ML estimates (not calculations).

ML-r²SCAN+rVV10 shifted to the HSE06 gap run on C14H12Cl2Ta2O (#2) finished: direct-transition absorption onset at α = 1 × 10⁴ cm⁻¹ = 3.15 eV
ML-r²SCAN+rVV10 shifted to the HSE06 gap run on K2LiInP2 (#72) finished: direct-transition absorption onset at α = 1 × 10⁴ cm⁻¹ = 2.22 eV
ML-r²SCAN shifted to the HSE06 gap run on KUVSiO8 (P-1) finished: direct-transition absorption onset at α = 1 × 10⁴ cm⁻¹ = 4.36 eV
ML-r²SCAN+rVV10 shifted to the HSE06 gap run on C7H13Cl2N3OGa (#2) finished: direct-transition absorption onset at α = 1 × 10⁴ cm⁻¹ = 4.35 eV
ML-r²SCAN+rVV10 shifted to the HSE06 gap run on LiTlTiCl6 (#149) finished: direct-transition absorption onset at α = 1 × 10⁴ cm⁻¹ = 2.52 eV
ML-r²SCAN+rVV10 shifted to the HSE06 gap run on Ag2ZnGeTe4 (#7) finished: direct-transition absorption onset at α = 1 × 10⁴ cm⁻¹ = 1.10 eV
ML-r²SCAN+rVV10 shifted to the HSE06 gap run on Rb3OCl (P4/mbm) finished: direct-transition absorption onset at α = 1 × 10⁴ cm⁻¹ = 2.10 eV
ML-r²SCAN+U shifted to the HSE06 gap run on Rb2SrPt2O6 (#12) finished: direct-transition absorption onset at α = 1 × 10⁴ cm⁻¹ = 3.48 eV
ML-r²SCAN+rVV10 shifted to the HSE06 gap run on K2CeY2S6 (C2/m) finished: direct-transition absorption onset at α = 1 × 10⁴ cm⁻¹ = 2.85 eV
ML-r²SCAN+U shifted to the HSE06 gap run on LiGa5Cu6S8O3 (#212) finished: direct-transition absorption onset at α = 1 × 10⁴ cm⁻¹ = 2.07 eV
ML-r²SCAN+U shifted to the HSE06 gap run on RbCr3Cu4Se2O7F11 (#164) finished: direct-transition absorption onset at α = 1 × 10⁴ cm⁻¹ = 2.59 eV
ML-r²SCAN+U shifted to the HSE06 gap run on ZnCr3(PO4)4 (#6) finished: direct-transition absorption onset at α = 1 × 10⁴ cm⁻¹ = 2.53 eV
ML-r²SCAN shifted to the HSE06 gap run on K2Ba3LaF11 (#176) finished: direct-transition absorption onset at α = 1 × 10⁴ cm⁻¹ = 9.01 eV
ML-r²SCAN+rVV10 shifted to the HSE06 gap run on boric acid (#145) finished: direct-transition absorption onset at α = 1 × 10⁴ cm⁻¹ = 8.99 eV
ML-r²SCAN shifted to the HSE06 gap run on Zn2Sc2O5 (#160) finished: direct-transition absorption onset at α = 1 × 10⁴ cm⁻¹ = 4.35 eV
ML-r²SCAN shifted to the HSE06 gap run on K2MoAs2O6 (#164) finished: direct-transition absorption onset at α = 1 × 10⁴ cm⁻¹ = 2.39 eV
ML-r²SCAN+rVV10 shifted to the HSE06 gap run on Sr2LaAu2S2F13 (#2) finished: direct-transition absorption onset at α = 1 × 10⁴ cm⁻¹ = 3.16 eV
ML-r²SCAN shifted to the HSE06 gap run on Bi5CuS8 (#5) finished: direct-transition absorption onset at α = 1 × 10⁴ cm⁻¹ = 1.37 eV
ML-r²SCAN shifted to the HSE06 gap run on Ta2Si2SnO8 (#166) finished: direct-transition absorption onset at α = 1 × 10⁴ cm⁻¹ = 2.36 eV
ML-r²SCAN+rVV10 shifted to the HSE06 gap run on BaCe3Cu3S8 (Fmm2) finished: direct-transition absorption onset at α = 1 × 10⁴ cm⁻¹ = 1.82 eV
ML-r²SCAN shifted to the HSE06 gap run on Mn(BH4)2 (I41/acd) finished: direct-transition absorption onset at α = 1 × 10⁴ cm⁻¹ = 5.48 eV
ML-r²SCAN+rVV10 shifted to the HSE06 gap run on Cs2CdTiS4 (#70) finished: direct-transition absorption onset at α = 1 × 10⁴ cm⁻¹ = 3.68 eV
ML-r²SCAN shifted to the HSE06 gap run on RbMoO3F (#11) finished: direct-transition absorption onset at α = 1 × 10⁴ cm⁻¹ = 4.87 eV
ML-r²SCAN+rVV10 shifted to the HSE06 gap run on Fr2Hg3Ge2S8 (P-1) finished: direct-transition absorption onset at α = 1 × 10⁴ cm⁻¹ = 3.18 eV
ML-r²SCAN shifted to the HSE06 gap run on Hg6NpO8 (#225) finished: direct-transition absorption onset at α = 1 × 10⁴ cm⁻¹ = 2.32 eV
ML-r²SCAN+rVV10 shifted to the HSE06 gap run on RuOCl2 (#71) finished: direct-transition absorption onset at α = 1 × 10⁴ cm⁻¹ = 1.88 eV
ML-r²SCAN+rVV10 shifted to the HSE06 gap run on Li2MgNp2Se6 (#12) finished: direct-transition absorption onset at α = 1 × 10⁴ cm⁻¹ = 2.22 eV
ML-r²SCAN+rVV10 shifted to the HSE06 gap run on Rb3Zr2SbS11 (#9) finished: direct-transition absorption onset at α = 1 × 10⁴ cm⁻¹ = 2.61 eV
ML-r²SCAN shifted to the HSE06 gap run on Y2W2S7 (#15) finished: direct-transition absorption onset at α = 1 × 10⁴ cm⁻¹ = 1.29 eV
ML-r²SCAN+rVV10 shifted to the HSE06 gap run on K2CaUSe4 (#10) finished: direct-transition absorption onset at α = 1 × 10⁴ cm⁻¹ = 2.64 eV
ML-r²SCAN+rVV10 shifted to the HSE06 gap run on C5H9F3O2 (#11) finished: direct-transition absorption onset at α = 1 × 10⁴ cm⁻¹ = 8.36 eV
ML-r²SCAN shifted to the HSE06 gap run on BaTi2RuSe2O14 (#88) finished: direct-transition absorption onset at α = 1 × 10⁴ cm⁻¹ = 2.70 eV